Surrogate-model predictions

We ran ML-r2SCAN+rVV10 on Pm-3n Nb₃Au(110) deposited on Cmcm ZrSi(010) and found that its ideal work of separation is 3.85 J/m^2.
We ran ML-r2SCAN+rVV10 on Pmmn Cu₃Al(021) deposited on P4/mmm CuAu(110) and found that its ideal work of separation is 2.89 J/m^2.
When Pmmn Ag₃Sn(100) deposited on P2₁2₁2 Pd₇Se₄(110) is calculated with ML-r2SCAN+rVV10, the ideal work of separation is 2.03 J/m^2.
We ran ML-r2SCAN+rVV10 on R-3m PdCoO₂(01-12) deposited on Fm-3m GeTe(100) (remark: this method failed a lab check: work of separation) and found that its ideal work of separation is 1.08 J/m^2.
We ran ML-r2SCAN+rVV10 on P6₃/mmc AuSn(10-11) deposited on P6₃/mmc Zr(0001) and found that its ideal work of separation is 2.96 J/m^2.
When P4/mmm PdHg(110) on I4/mcm TiSb2(110) is calculated with ML-r2SCAN+rVV10, the ideal work of separation is 1.78 J/m^2.
When Fm-3m LaSe(100) on F-43m YNiSb(110) is calculated with ML-r2SCAN+rVV10 (remark: this method failed a lab check: work of separation), the ideal work of separation is 1.55 J/m^2.
When P63/mmc C(0001) on I41/amd MoB(001) is calculated with ML-r2SCAN+rVV10, the ideal work of separation is 0.41 J/m^2.